crystal, space group, theory, reflectance at a wavelength of 633 nm [%]
Ca2Y3As2Pd2Rh5, "P2_1, monoclinic", ML-r2SCAN, 52.7
Ni2Ag3, "R-3m, rhombohedral", ML-r2SCAN, 69.2
LaRh2Ga2, "P4/nmm, tetragonal", ML-r2SCAN, 55.0
La2TaSn5Pt8, "Pbam, orthorhombic", ML-r2SCAN, 52.9